Machine-learning estimates, not calculations

A single Zn atom replacing W immediately neighbouring Ti occupying one W site in 2H-WS2 (P63/mmc) was studied in surrogate HSE06, where its association energy for Ti_W(-1) + Zn_W(0) → Ti_W–Zn_W(-1) equals 0.54 eV.
A single Re atom replacing Ga with a vacancy left by a missing Ga atom as its nearest neighbour in zinc-blende GaAs was studied in surrogate HSE06, where its binding energy of the neutral pair equals 1.38 eV.
An In_Ti substitution paired with a W_Ti substitution in tetragonal SrTiO3 was studied in ML-HSE06, where its binding energy (positive if they attract) (Fermi level at mid-gap) equals 0.02 eV.
Within estimated HSE06, La occupying one Al site next to a single Be interstitial in α-Al2O3 (R-3c) is found to have a binding energy for E_F pinned at the conduction band's bottom of 0.43 eV.
Within surrogate HSE06, a complex of the Se-on-O substitution and the Be vacancy at nearest-neighbour separation in wurtzite BeO (P63mc) is found to have a binding energy of the 0 complex of 4.5 eV.
Within ML-HSE06, one Be atom in place of a host Ge atom directly beside one Fe atom in an interstitial position in SiGe, ordered as zinc blende (the real alloy is random) is found to have a binding energy with pair and constituents neutral of 1.7 eV.
Within ML-HSE06, one Ta atom in place of a host Mo atom in the first coordination shell of Al at a site normally held by Mo in bulk 2H-MoS2 is found to have an energy gain upon Al_Mo(-2) + Ta_Mo(-1) → Al_Mo–Ta_Mo(-3) of -0.86 eV.
The Cd-on-In substitution immediately neighbouring the Cu-on-In substitution in zinc-blende InP (F-43m) was studied in estimated HSE06, where its fixed-charge binding energy for Cd_In(-1) + Cu_In(-2) → Cd_In–Cu_In(-3) equals -0.57 eV.
The H_C-Ti_Si pair in 4H-SiC was studied in ML-estimated HSE06, where its binding energy associated with H_C(-2) + Ti_Si(0) → H_C–Ti_Si(-2) equals 1.28 eV.
Hf on B's site next to a vacancy of B in cubic BAs was studied in ML-estimated HSE06, where its complex binding energy for total charge -2 equals 2.03 eV.
The Y vacancy in the first coordination shell of substitutional C on the O site in bixbyite Y2O3 was studied in ML-HSE06, where its energy gain upon C_O(-1) + v_Y(-3) → C_O–v_Y(-4) equals -0.66 eV.
C on Hf's site next to In on Hf's site in HfO2 (Pca21) was studied in ML-HSE06, where its binding energy for C_Hf(+3) + In_Hf(0) → C_Hf–In_Hf(+3) equals 0.73 eV.
A Cu atom occupying a Si site beside B substituting for Si in diamond cubic Si was studied in ML-HSE06, where its complex binding energy for total charge +1 equals 0.45 eV.
Within ML-HSE06, Ca replacing a Ga atom next to Hf substituting for Zn in InGaZnO4 (P2/m) (an ordered alloy) is found to have a binding energy (positive if they attract) (Ca_Ga(-1) + Hf_Zn(+2) → Ca_Ga–Hf_Zn(+1)) of 0.79 eV.
Sb on La's site next to interstitial vanadium (V, which isn't a vacancy) in hexagonal La2O3 (P-3m1) was studied in ML-estimated HSE06 hybrid DFT, where its binding energy (neutral pair from neutral constituents, positive if bound) equals 1.2 eV.
Within surrogate HSE06, the Sc-on-Zr substitution adjacent to As on the Zr sublattice in monoclinic ZrO2 (P21/c) is found to have a E_B (neutral) of 3.18 eV.
One Te atom in place of a host As atom immediately neighbouring one Nb atom in place of a host Al atom in zinc-blende AlAs was studied in estimated HSE06, where its complex binding energy, Nb_Al(0) + Te_As(+1) → Nb_Al–Te_As(+1) equals 0.4 eV.
Within ML-predicted HSE06, one Nb atom in place of a host Zn atom and the V_Zn defect on neighbouring sites in wurtzite ZnO is found to have a binding energy evaluated at mid-gap of 3.26 eV.
Within ML-estimated HSE06, the 1NN complex of the Ba_Ge substitutional defect with a single Ni interstitial in germanium is found to have a binding energy for E_F pinned at the conduction band's bottom of 0.39 eV.
Within surrogate HSE06, a complex of a Ge_C substitution and strontium in place of one carbon atom in cubic diamond (C) is found to have an energy lowering upon pairing, Ge_C(0) + Sr_C(+1) → Ge_C–Sr_C(+1) of 1.69 eV.
Within ML-HSE06, the 1NN complex of Mo substituting for Al with the V_Al defect in rhombohedral perovskite LaAlO3 is found to have a fixed-charge binding energy for Mo_Al(+3) + v_Al(0) → Mo_Al–v_Al(+3) of 0.34 eV.
Hf occupying one Ga site paired with one Mn atom in place of a host Ga atom at nearest-neighbour distance in wurtzite GaN (P63mc) was studied in ML-estimated HSE06, where its energy released by the reaction Hf_Ga(+1) + Mn_Ga(0) → Hf_Ga–Mn_Ga(+1) equals 0.22 eV.
Within surrogate HSE06, the C_As-P_As pair in CuAu-type InGaAs2 (an ordered alloy) is found to have a binding energy of the complex formed via C_As(-1) + P_As(0) → C_As–P_As(-1) of -0.02 eV.
Within ML-predicted HSE06, the In_Hf-Li_Hf complex in HfZrO4 (Pc) (an ordered alloy) is found to have a binding energy associated with In_Hf(0) + Li_Hf(0) → In_Hf–Li_Hf(0) of 1.06 eV.